Pm-3m YMg(100) on P63mc AlN(10-10), fit 2 | ML-r2SCAN+rVV10 with HSE06 band edges (remark: this method failed a lab check) | n-type barrier height: 2.3 eV
Cd in Pt at 650 K | ML-DFT-r2SCAN | free energy change per solute atom on segregation from the bulk to grain boundaries: -0.2 eV
Cmc2₁ ZrGeTe₄(010) deposited on Pmc2₁ ScAlN₂(100) [wurtzite (11-20)] | ML-r2SCAN+rVV10 (remark: this method failed a lab check) | interfacial work of separation: 0.6 J m-2
Mn₂NiO₄ (P-3m1) | ML-r2SCAN+U and HSE06 | static relative permittivity: 11
Fm-3m copper(111) deposited on I4/mcm dimolybdenum boride (001) | ML-r2SCAN+rVV10 (remark: this method failed a lab check) | interfacial work of separation: 4.3 J m-2
a-AsSeS (atomic ratio As:Se:S = 9:72:19) | ML-r2SCAN+rVV10 (remark: a learned potential made the glass) | density (d): 3.8 g cm⁻³
InₓGa₁₋ₓP (x = 0.75)–GaAs₁₋ₓPₓ (x = 0.1875) heterointerface, coherently strained to (001)-oriented InAs | ML-HSE06 + SOC (remark: this method failed a lab check) | E_c(second layer) - E_c(first layer): -0.2 eV
SnPt₂Pd₄ (C2/m) | ML-DFT-r2SCAN | bulk modulus B_0: 195 GPa
Pmn2₁ silver thiophosphate (010)/Fm-3m calcium fluoride (110) heterojunction, coincidence cell 2 | ML-r2SCAN+rVV10 with HSE06 band edges | E_v(film) - E_v(substrate): 3.7 eV
Fddd TiGe2(001) on Fm-3m ZrN(100) | ML-r2SCAN+rVV10 (remark: this method failed a lab check) | interfacial work of separation: 2.1 J m-2
ScLaC (Pmmn), (100) surface plane | ML-r2SCAN+rVV10 | surface energy per unit area: 0.9 J m-2
hafnium digermanide on top of boron phosphide (110) | ML-DFT-r2SCAN | γ_int: 1.2 J m-2
Ti₂Ga on top of boron phosphide (001) | ML-DFT-r2SCAN | γ_int: 0.9 J m-2
SrPoO₃ (I4₁), (110) surface plane, from the bulk band edges | ML-DFT-HSE06 | ionization potential: 5.1 eV
inverse spinel Al₂NiO₄ (P4₁22), (110) surface plane, from the bulk band edges | ML-DFT-HSE06 | ionization potential: 6.7 eV
Sc₄SbS₂ (Cmcm), (010) surface plane | ML-r2SCAN+rVV10 | E_vac − E_F: 3.7 eV